Machine-learning estimates.

At the ML-r²SCAN+rVV10 level, Cs2SnCl6(110) grown on SrO2(001) shows an interface dipole of 0.1 eV. At the ML-r2SCAN meta-GGA level, Y2Co5B4 in C2/m shows a stiffness coefficient c66 of 108 GPa. According to ML-r²SCAN+rVV10, Cu2WTe4 in P-42m has a predicted min. direct gap (incl. SOC) of 0.9 eV. According to ML-r²SCAN+rVV10, 60ZrO2-11.1Lu2O3-21.1HfO2-7.8SiO2 glass (mol%) (remark: a learned potential made the glass) has a mean cation coordination number of 6.3. According to ML-HSE06 hybrid DFT, NaCaH3 in Pm-3m has an electronic polarizability volume of 7 Å³ per formula unit. According to ML-r²SCAN+rVV10, C2H6N4NaO4P in C2/c has a predicted change in the smallest direct energy gap per unit volumetric strain of 0.9 eV. According to ML-r2SCAN meta-GGA, yttrium sulfate in Pbcn (temp. 300 K) has a κ-weighted median phonon relaxation time of 1.8 ps. At the ML-r2SCAN meta-GGA level, U3Co2As7 in Cmmm shows a daylight transmission at 10 nm thickness of 22 %.